an ML model of a dielectric-dependent hybrid + spin-orbit coupling gives the LaSc0.75Ga0.25O3/CaTiO3 interface (substrate: KNbO3(001)) (remark: this method failed a lab check) a conduction-band offset (CaTiO3 minus LaGa0.25Sc0.75O3) of -2.64 eV.